Surrogate-model predictions

wurtzite beryllium monoxide, Cl_i-N_i associate by ML-predicted HSE -> binding energy (positive if they attract) (Cl_i(+1) + N_i(0) → Cl_i–N_i(+1)) 1.26 eV
c-diindium trioxide, Be_In-Sr_In associate by ML-estimated HSE (remark: shallow levels aren't counted) -> transition level above valence band (+1/0) 0.71 eV
wurtzite zinc monoxide (#186), interstitial cobalt (Co_i) diffusion, q = 0 by estimated HSE -> migration barrier 0.54 eV
sapphire (aluminum(III) oxide), Be_Al-Fe_Al associate by ML-predicted HSE -> binding energy (positive if they attract) (Be_Al(+1) + Fe_Al(+2) → Be_Al–Fe_Al(+3)) -0.28 eV